| Formula | Method | Remark | Unrelaxed work of separation [J/m²] |
|---|---|---|---|
| a-SiO2 with a Ni3Mo overlayer | ML-r2SCAN | a learned potential made the glass | 0.72 |
| a-Al2O3 with a largely disordered Mo3La overlayer, with 7 O/nm² at the interface | ML-r2SCAN | a learned potential made the glass | 2.66 |
| AgSi on amorphous ZrO2 | ML-r2SCAN | a learned potential made the glass | 1.25 |
| crystalline ZrYN2 on amorphous HfO2 | ML-r2SCAN | a learned potential made the glass | 2.35 |
| a-HfSiO4 with a largely disordered AlTl overlayer, with 4.5 O/nm² at the interface | ML-r2SCAN | a learned potential made the glass | 1.81 |
| a-ZrO2 with a crystalline Mo3WN4 overlayer | ML-r2SCAN | a learned potential made the glass | 2.41 |
| a-ZrO2 with a Ti3In overlayer | ML-r2SCAN | a learned potential made the glass | 3.35 |
| a-HfO2 with an AuRu overlayer, with 7 O/nm² at the interface | ML-r2SCAN | a learned potential made the glass | 2.39 |
| a-ZrO2 with a Rh3Ni overlayer, with 4.5 O/nm² at the interface | ML-r2SCAN | a learned potential made the glass | 2.12 |
| In3Lu on amorphous ZrO2 with 2 O/nm² between them | ML-r2SCAN | a learned potential made the glass | 2.95 |
| a-HfSiO4 with an Os3Mg overlayer | ML-r2SCAN | a learned potential made the glass | 1.69 |
| a-HfO2 with an Y3Zr overlayer | ML-r2SCAN | a learned potential made the glass | 3.88 |